Compound	Functional	Remark	φ_Bn [eV]
P6_3/mmc Cr2AlC(0001)/I4/mcm TlInTe2(211) stack	ML-r²SCAN+rVV10 with HSE06 band edges	this method failed a lab check	0.11
P213 CoSi(110) on I-42d MgSiAs2(110)	ML-r²SCAN+rVV10 with HSE06 band edges	this method failed a lab check	0.77
Fm-3m TbAs(100)/F-43m BN(110) stack	ML-r²SCAN+rVV10 with HSE06 band edges	this method failed a lab check; 4f levels left out	2.21
P2_13 RhSi(100)/Fm-3m LiI(100) stack	ML-r²SCAN+rVV10 with HSE06 band edges	this method failed a lab check	2.73
I-43d Cu15Si4(100) on Fm-3m ZrO2(111)	ML-r²SCAN+rVV10 with HSE06 band edges	this method failed a lab check	1.17
Pm-3m ScPd3(100) on R-3m Ge4As2Te7(0001)	ML-r²SCAN+rVV10 with HSE06 band edges	this method failed a lab check	0.13
Fddd TiSi2(111)/Pmc2_1 AlGaN2(100) [wurtzite (11-20)] stack	ML-r²SCAN+rVV10 with HSE06 band edges	this method failed a lab check	1.58
Pm-3m Ba3SnO(100) on I-42d ZnSnP2(110)	ML-r²SCAN+rVV10 with HSE06 band edges	this method failed a lab check	0.89
Fm-3m LaSb(100)/Pnma PbBr2(001) stack	ML-r²SCAN+rVV10 with HSE06 band edges	this method failed a lab check	0.64
Fm-3m Au(100) on P63/m Ba4Ta2O9(0001)	ML-r²SCAN+rVV10 with HSE06 band edges	this method failed a lab check	4.77
P2_1/m HfTe3(001)/P-42_1m BaTe3(101) stack	ML-r²SCAN+rVV10 with HSE06 band edges	this method failed a lab check	0.96
Pm-3m LuMg(110)/Pnma CaSc2O4(100) stack, lattice match 3	ML-r²SCAN+rVV10 with HSE06 band edges	this method failed a lab check	1.03
Fm-3m ScSb(100) on I-42d ZnSiAs2(100)	ML-r²SCAN+rVV10 with HSE06 band edges	this method failed a lab check	1.11
Fm-3m YP(100)/Fm-3m TmN(100) stack	ML-r²SCAN+rVV10 with HSE06 band edges	this method failed a lab check; 4f levels left out	0.28
P4/mmm CoPt(101)/Pca2_1 ZrO2(110) stack, lattice match 2	ML-r²SCAN+rVV10 with HSE06 band edges	this method failed a lab check	2.16
P2_1/c Pd7Se2(10-1)/P-3m1 CaMg2Bi2(0001) stack	ML-r²SCAN+rVV10 with HSE06 band edges	this method failed a lab check	0.84